Machine-learning estimates for real and hypothetical materials (not simulated directly).

Within an ML model of a dielectric-dependent hybrid + spin-orbit coupling, La0.5Bi0.5Al0.25Sc0.75O3/Ba0.5Sr0.5Sn0.5Ti0.5O3 on SrTiO3(001) (remark: this method failed a lab check) is found to have a conduction-band edge of the second layer above that of the first layer of 0.3 eV.

Within ML-r²SCAN with HSE06's shift, SnO2–In2O3–WO3 glass (75.3 mol% SnO2, 12.4 mol% In2O3, 12.4 mol% WO3) (remark: a learned potential made the glass; this method failed a lab check) is found to have an estimated E_Tauc of 2.9 eV.

K6SmScB4O12 (space group R-3) was studied in ML-DFT-r2SCAN (remark: 4f levels left out), where its estimated VBM–CBM gap equals 4.5 eV.

Within ML-r²SCAN+U, the (001) surface plane of LiSrRhF6 (space group P212121, orthorhombic) is found to have a γ_surf of 0.6 J/m^2.